* Ca$_{2}$SiZrO$_{6}$ (Aea2): ML-r²SCAN electronic zero-frequency reflectivity R(0) 0.09
* La$_{3}$Y$_{3}$MnAl$_{2}$CrS$_{14}$ (P6$_{3}$): ML-r2SCAN and HSE06 electronic zero-frequency reflectivity R(0) 0.18
* Rb7GaSeBr7 (R-3m): ML-r2SCAN and r2SCAN+rVV10 electronic zero-frequency reflectivity R(0) 0.065
* Y$_{4}$ZnAs$_{3}$O$_{12}$ (P2$_{1}$): ML-PBEsol+U electronic zero-frequency reflectivity R(0) 0.11
* MgC$_{2}$S$_{2}$O$_{6}$F$_{6}$ (P$\bar{1}$): ML-HSE electronic zero-frequency reflectivity R(0) 0.033
* AgIn(SeO$_{4}$)$_{2}$ (C2/m): ML-HSE electronic zero-frequency reflectivity R(0) 0.07
* KU$_{2}$O$_{6}$ (Fm$\bar{3}$m): ML-HSE electronic zero-frequency reflectivity R(0) 0.12
* Ag$_{2}$TeO$_{3}$ (P2$_{1}$/c): ML-HSE electronic zero-frequency reflectivity R(0) 0.13
* Ba$_{2}$Co(OH)$_{6}$ (P2$_{1}$/c): ML-r2SCAN+U and HSE06 electronic zero-frequency reflectivity R(0) 0.07
* SrCaGd$_{8}$O$_{14}$ (P$\bar{1}$): ML-HSE electronic zero-frequency reflectivity R(0) 0.10
* Ca$_{3}$ZnGe$_{5}$O$_{14}$ (P321): ML-r²SCAN electronic zero-frequency reflectivity R(0) 0.09
* Ca$_{4}$Ti$_{8}$ZnCu$_{3}$O$_{24}$ (Fmm2): ML-r²SCAN electronic zero-frequency reflectivity R(0) 0.16
* Cu3Ta2O8 (C2/c): ML-HSE electronic zero-frequency reflectivity R(0) 0.12
* Sc2Pd2O7 (Fd-3m): ML-r²SCAN electronic zero-frequency reflectivity R(0) 0.24
* CsTlH$_{2}$Cl$_{3}$F (P4$_{2}$mc): ML-r2SCAN and r2SCAN+rVV10 electronic zero-frequency reflectivity R(0) 0.067
* Ca2SiO4 (P21/m): ML-HSE electronic zero-frequency reflectivity R(0) 0.065
* Bi3NbO7 (P-1): ML-HSE electronic zero-frequency reflectivity R(0) 0.17
* RbC3O3 (Fddd): ML-r²SCAN electronic zero-frequency reflectivity R(0) 0.09
* Li$_{9}$V$_{2}$InS$_{12}$ (P2$_{1}$2$_{1}$2$_{1}$): ML-HSE electronic zero-frequency reflectivity R(0) 0.12
* CeOSe (P4/nmm): ML-r²SCAN electronic zero-frequency reflectivity R(0) 0.39
* Sr3BeGaGeN5 (P1): ML-r²SCAN electronic zero-frequency reflectivity R(0) 0.15
* Pb$_{3}$MgCoO$_{6}$ (R$\bar{3}$c): ML-HSE electronic zero-frequency reflectivity R(0) 0.17
* BeSb2Te4 (R-3m): ML-HSE electronic zero-frequency reflectivity R(0) 0.39
* Rb$_{2}$NiNbSe$_{4}$ (Fddd): ML-r2SCAN and r2SCAN+rVV10 electronic zero-frequency reflectivity R(0) 0.15